# A fitted model's guesses for materials that may not exist (not first-principles results)

Within ML-r2SCAN+rVV10, a Cu2CdGeS4(010) (Pmn21)/SiO2(10-10) (P3221) junction (remark: this method failed a lab check) is found to have a W_sep of 1.22 J/m^2.
Within ML-r²SCAN, the crystalline TaAlC2–a-Al2O3 interface (remark: a learned potential made the glass; this method failed a lab check) is found to have an effective gate work function φm,eff of 4.31 eV.